Estimated by a model fitted to DFT

Q: What does ML-predicted r2SCAN+rVV10 give for cubic ZnTe (100) covered by rhombohedral Y2C (0001) (remark: this method failed a lab check: work of separation)?
A: The work of interfacial separation is 1.9 J/m^2.

Q: What does ML-predicted r2SCAN+rVV10 give for orthorhombic Hf3AlN (001) covered by cubic LaPd3 (111)?
A: The work of interfacial separation is 2.9 J/m^2.

Task: estimate the ML-predicted r2SCAN+rVV10 result for SiO2 (100) (P4_12_12) covered by tetragonal CuInS2 (101).
Answer: work of interfacial separation 1.8 J/m^2

Q: What does ML-predicted r2SCAN+rVV10 give for rhombohedral ScCl3 (0001) covered by hexagonal Co (10-10) (remark: this method failed a lab check: work of separation)?
A: The work of interfacial separation is 0.5 J/m^2.

Task: estimate the ML-predicted r2SCAN+rVV10 result for tetragonal BaCu2O2 (001) covered by cubic GaAs (100).
Answer: work of interfacial separation 1.7 J/m^2

Q: What does ML-predicted r2SCAN+rVV10 give for orthorhombic GeF2 (011) covered by CrSi2-type TaGe2 (0001) (remark: this method failed a lab check: work of separation)?
A: The work of interfacial separation is 1.1 J/m^2.

Task: estimate the ML-predicted r2SCAN+rVV10 result for orthorhombic SrBi2Ta2O9 (100) covered by hexagonal PtSb (10-10) (remark: this method failed a lab check: work of separation).
Answer: work of interfacial separation 0.4 J/m^2

Q: What does ML-predicted r2SCAN+rVV10 give for tetragonal BaAl2Te4 (100) covered by monoclinic Nb2Se (001) (remark: this method failed a lab check: work of separation)?
A: The work of interfacial separation is 0.4 J/m^2.